compound  functional  remark  result
CsAgO(110) on a WSe2(0001) substrate  ML-r2SCAN+rVV10 with HSE06 band edges  -  valence band step from WSe2 to CsAgO 0.4 eV
Rb2Te(111) on a 4H SiC(10-10) substrate  ML-r2SCAN+rVV10 with HSE06 band edges  -  valence band step from SiC to Rb2Te 0.0 eV
MgTe(11-20) on a ZnSnF6(01-12) substrate  ML-r2SCAN+rVV10 with HSE06 band edges  -  valence band step from ZnSnF6 to MgTe 4.7 eV
InAs(110) on a PrAlO3(10-14) substrate  ML-r2SCAN+rVV10 with HSE06 band edges  4f levels left out  valence band step from PrAlO3 to InAs 3.2 eV
GaSe(0001) (P63/mmc) on a SnF3(111) substrate  ML-r2SCAN+rVV10 with HSE06 band edges  -  valence band step from SnF3 to GaSe 1.8 eV
rhombohedral GeTe(11-20) on a rhombohedral Al2O3(11-23) substrate, lattice match 4  ML-r2SCAN+rVV10 with HSE06 band edges  -  valence band step from Al2O3 to GeTe 3.6 eV
ZnO(10-10) on an AgLaOS(001) substrate, lattice match 2  ML-r2SCAN+rVV10 with HSE06 band edges  -  valence band step from AgLaOS to ZnO -1.3 eV
SrSb2O6(11-20) on a ZnF2(100) substrate  ML-r2SCAN+rVV10 with HSE06 band edges  -  valence band step from ZnF2 to SrSb2O6 0.6 eV
hexagonal MoS2(0001) on a HfSe3(001) substrate  ML-r2SCAN+rVV10 with HSE06 band edges  -  valence band step from HfSe3 to MoS2 0.0 eV
K2Pt(110) on a Ga2Se3(010) substrate  ML-r2SCAN+rVV10 with HSE06 band edges  -  valence band step from Ga2Se3 to K2Pt 0.3 eV
ZnFe2O4(100) on a Si(110) substrate  ML-r2SCAN+rVV10 with HSE06 band edges  -  valence band step from Si to ZnFe2O4 -1.6 eV
Fd-3m C(111) on F-43m AlP(110)  ML-r2SCAN+rVV10 with HSE06 band edges  -  valence band step from AlP to C 0.6 eV
P21/c Ba2Bi2O5(100) on Fm-3m PbSe(111)  ML-r2SCAN+rVV10 with HSE06 band edges  -  valence band step from PbSe to Ba2Bi2O5 -1.8 eV
Fm-3m CaO(100) on I4/mmm Sr2TiO4(110)  ML-r2SCAN+rVV10 with HSE06 band edges  -  valence band step from Sr2TiO4 to CaO 0.7 eV
I41/amd TiO2(112) on Fd-3m Ge(100), fit 3  ML-r2SCAN+rVV10 with HSE06 band edges  -  valence band step from Ge to TiO2 -3.4 eV
P4/nmm Bi2OS2(001) on P63/mmc BN(0001)  ML-r2SCAN+rVV10 with HSE06 band edges  -  valence band step from BN to Bi2OS2 1.2 eV
Sc2O3(110) on a tetragonal BaTiO3(110) substrate, lattice match 2  ML-r2SCAN+rVV10 with HSE06 band edges  -  valence band step from BaTiO3 to Sc2O3 -0.1 eV
MgI2(0001) on a Bi2Ti4O11(201) substrate  ML-r2SCAN+rVV10 with HSE06 band edges  -  valence band step from Bi2Ti4O11 to MgI2 0.7 eV
PdS(110) on a Cu2SiS3(010) substrate  ML-r2SCAN+rVV10 with HSE06 band edges  -  valence band step from Cu2SiS3 to PdS -0.2 eV
BeO(10-10) on a Ba2CaWO6(112) substrate  ML-r2SCAN+rVV10 with HSE06 band edges  -  valence band step from Ba2CaWO6 to BeO -0.3 eV
Pbam PbZrO3(100) on P63/mmc WSe2(0001)  ML-r2SCAN+rVV10 with HSE06 band edges  -  valence band step from WSe2 to PbZrO3 -0.3 eV
MgAs4(101) on a RbI(100) substrate  ML-r2SCAN+rVV10 with HSE06 band edges  -  valence band step from RbI to MgAs4 1.9 eV
SnO2(100) on a CsPbF3(110) substrate, lattice match 3  ML-r2SCAN+rVV10 with HSE06 band edges  -  valence band step from CsPbF3 to SnO2 -2.4 eV
XeF4(10-2) on a cubic C(100) substrate  ML-r2SCAN+rVV10 with HSE06 band edges  -  valence band step from C to XeF4 -0.7 eV
SnTe(110) on a SnO2(110) substrate, lattice match 2  ML-r2SCAN+rVV10 with HSE06 band edges  -  valence band step from SnO2 to SnTe 3.6 eV
Ba3V2O8(01-12) on a Zn2V2O7(021) substrate  ML-r2SCAN+rVV10 with HSE06 band edges  -  valence band step from Zn2V2O7 to Ba3V2O8 0.3 eV
I-42d AgGaTe2(103) on I4/mmm Sr2ZnN2(001)  ML-r2SCAN+rVV10 with HSE06 band edges  -  valence band step from Sr2ZnN2 to AgGaTe2 -0.3 eV
P213 OsSi(110) on P-4m2 AlInP2(112) [zincblende (110)]  ML-r2SCAN+rVV10 with HSE06 band edges  -  valence band step from AlInP2 to OsSi 1.2 eV
hexagonal MoTe2(0001) on an YNiSb(110) substrate  ML-r2SCAN+rVV10 with HSE06 band edges  -  valence band step from YNiSb to MoTe2 -0.7 eV
CuBSe2(101) on a ZnTe(100) substrate  ML-r2SCAN+rVV10 with HSE06 band edges  -  valence band step from ZnTe to CuBSe2 0.0 eV
AlN(10-10) on a Ge(100) substrate  ML-r2SCAN+rVV10 with HSE06 band edges  -  valence band step from Ge to AlN -3.0 eV
cubic ZnS(110) on a ThO2(110) substrate, lattice match 3  ML-r2SCAN+rVV10 with HSE06 band edges  -  valence band step from ThO2 to ZnS 1.9 eV